{"compound": "KBaH₃", "space_group": "C2", "method": "ML-r2SCAN shifted to the HSE06 gap", "predicted energy difference ΔE (absorption onset minus band gap) [eV]": 0.183}
{"compound": "Eu3Cr3FeS4O16", "space_group": "P2/m", "method": "ML-r2SCAN+U shifted to the HSE06 gap", "predicted energy difference ΔE (absorption onset minus band gap) [eV]": 0.016}
{"compound": "LiHF₂", "space_group": "I4/mcm", "method": "ML-r2SCAN shifted to the HSE06 gap", "predicted energy difference ΔE (absorption onset minus band gap) [eV]": 0.141}
{"compound": "CsMgCl₃", "space_group": "P6₃/mmc", "method": "ML-r2SCAN+rVV10 shifted to the HSE06 gap", "predicted energy difference ΔE (absorption onset minus band gap) [eV]": 0.245}
{"compound": "C10H22Cl4N2Pt", "space_group": "P21/c", "method": "ML-r2SCAN+rVV10 shifted to the HSE06 gap", "predicted energy difference ΔE (absorption onset minus band gap) [eV]": 0.127}
{"compound": "BaRh₂(As₂O₇)₂", "space_group": "P1̄", "method": "ML-r2SCAN shifted to the HSE06 gap", "predicted energy difference ΔE (absorption onset minus band gap) [eV]": 0.190}
{"compound": "LiTlNiF₆", "space_group": "P4₂nm", "method": "ML-r2SCAN+U shifted to the HSE06 gap", "predicted energy difference ΔE (absorption onset minus band gap) [eV]": 0.604}
{"compound": "LiCeMgNiH₈", "space_group": "Cm", "method": "ML-r2SCAN shifted to the HSE06 gap", "predicted energy difference ΔE (absorption onset minus band gap) [eV]": 0.199}